amorphous B24Nb13Ta26Y37 was studied in ML-r2SCAN (remark: a learned potential made the glass), where its formation energy relative to the pure elements equals 0.04 eV per atom.
Within ML-r2SCAN+rVV10, amorphous C39H19In29N13 (density 2.413 g/cm³) (remark: a learned potential made the glass) is found to have a formation energy relative to the pure elements of 0.10 eV per atom.
Within ML-r2SCAN+rVV10, amorphous As7Ge27Te66 (remark: a learned potential made the glass) is found to have a formation energy relative to the pure elements of 0.07 eV per atom.
Within ML-r2SCAN+rVV10, amorphous Hf0.71B0.23Zr0.06OxNy (N/(N+O) = 0.17) (remark: a learned potential made the glass) is found to have a formation energy relative to the pure elements of -3.12 eV per atom.
Within ML-r2SCAN+rVV10, amorphous In0.7N0.2H0.1 (density 2.211 g/cm³) (remark: a learned potential made the glass) is found to have a formation energy relative to the pure elements of -0.01 eV per atom.
Within ML-r2SCAN+rVV10, amorphous Ge24S60Te16 (remark: a learned potential made the glass) is found to have a formation energy relative to the pure elements of -0.17 eV per atom.
Within ML-r2SCAN+rVV10, amorphous Hf90Al10 oxynitride with 9% N (remark: a learned potential made the glass) is found to have a formation energy relative to the pure elements of -3.50 eV per atom.
amorphous Si0.88Ta0.12OxNy (N/(N+O) = 0.69) was studied in ML-r2SCAN+rVV10 (remark: a learned potential made the glass), where its formation energy relative to the pure elements equals -1.60 eV per atom.
Within ML-r2SCAN, amorphous Fe89B9C2 (remark: a learned potential made the glass) is found to have a formation energy relative to the pure elements of 0.10 eV per atom.
amorphous Si0.9B0.1OxNy (N/(N+O) = 0.71) was studied in ML-r2SCAN+rVV10 (remark: a learned potential made the glass), where its formation energy relative to the pure elements equals -1.50 eV per atom.
amorphous B15Ti20Zr65 was studied in ML-r2SCAN (remark: a learned potential made the glass), where its formation energy relative to the pure elements equals -0.02 eV per atom.
amorphous Sn78Si16La6 oxide was studied in ML-r2SCAN+rVV10 (remark: a learned potential made the glass), where its formation energy relative to the pure elements equals -2.02 eV per atom.
Within ML-r2SCAN+rVV10, amorphous Ni67Sc26Hf7 oxide (remark: a learned potential made the glass) is found to have a formation energy relative to the pure elements of -2.46 eV per atom.
amorphous Si53Ba31Co16 oxynitride with 14% N was studied in ML-r2SCAN+rVV10 (remark: a learned potential made the glass), where its formation energy relative to the pure elements equals -2.72 eV per atom.
amorphous Si0.2Se0.8 was studied in ML-r2SCAN+rVV10 (remark: a learned potential made the glass), where its formation energy relative to the pure elements equals -0.21 eV per atom.
amorphous Ti74Si18Ni8 oxide was studied in ML-r2SCAN+rVV10 (remark: a learned potential made the glass), where its formation energy relative to the pure elements equals -3.13 eV per atom.
Within ML-r2SCAN+rVV10, amorphous Al41H30N29 (density 2.098 g/cm³) (remark: a learned potential made the glass) is found to have a formation energy relative to the pure elements of -1.22 eV per atom.
Within ML-r2SCAN+rVV10, amorphous Sn45Ga31Al24 oxide (remark: a learned potential made the glass) is found to have a formation energy relative to the pure elements of -2.13 eV per atom.
amorphous Si0.74Ta0.14B0.07Al0.05OxNy (N/(N+O) = 0.22) was studied in ML-r2SCAN+rVV10 (remark: a learned potential made the glass), where its formation energy relative to the pure elements equals -2.46 eV per atom.
Within ML-r2SCAN+rVV10, amorphous Cr74H14Si12 (density 2.265 g/cm³) (remark: a learned potential made the glass) is found to have a formation energy relative to the pure elements of 0.34 eV per atom.
Within ML-r2SCAN+rVV10, amorphous Hf0.67Al0.22Te0.11OxNy (N/(N+O) = 0.23) (remark: a learned potential made the glass) is found to have a formation energy relative to the pure elements of -2.93 eV per atom.
Within ML-r2SCAN+rVV10, amorphous Nb0.44Al0.21La0.2Bi0.15O1.94 (remark: a learned potential made the glass) is found to have a formation energy relative to the pure elements of -2.95 eV per atom.
Within ML-r2SCAN, amorphous C8Co67O25 (remark: a learned potential made the glass) is found to have a formation energy relative to the pure elements of -0.24 eV per atom.
Within ML-r2SCAN+rVV10, amorphous Ge29Se27Si9Te35 (remark: a learned potential made the glass) is found to have a formation energy relative to the pure elements of -0.08 eV per atom.
amorphous Zn0.65In0.23Sn0.12O1.235 was studied in ML-r2SCAN+rVV10 (remark: a learned potential made the glass), where its formation energy relative to the pure elements equals -1.64 eV per atom.
Within ML-r2SCAN, amorphous Co13Fe71Zr16 (remark: a learned potential made the glass) is found to have a formation energy relative to the pure elements of 0.04 eV per atom.
Within ML-r2SCAN+rVV10, amorphous Ti oxynitride with 39% N (remark: a learned potential made the glass) is found to have a formation energy relative to the pure elements of -2.47 eV per atom.
Within ML-r2SCAN+rVV10, amorphous In0.69Si0.18Mg0.08W0.05O1.625 (remark: a learned potential made the glass) is found to have a formation energy relative to the pure elements of -2.13 eV per atom.
Within ML-r2SCAN+rVV10, amorphous S48Zn36Ge16 oxide (remark: a learned potential made the glass) is found to have a formation energy relative to the pure elements of -1.82 eV per atom.
Within ML-r2SCAN+rVV10, amorphous Te79Ba17W4 oxide (remark: a learned potential made the glass) is found to have a formation energy relative to the pure elements of -1.48 eV per atom.
amorphous Ti73B27 oxynitride with 24% N was studied in ML-r2SCAN+rVV10 (remark: a learned potential made the glass), where its formation energy relative to the pure elements equals -2.62 eV per atom.
amorphous Ti66Ta25B9 oxynitride with 50% N was studied in ML-r2SCAN+rVV10 (remark: a learned potential made the glass), where its formation energy relative to the pure elements equals -2.25 eV per atom.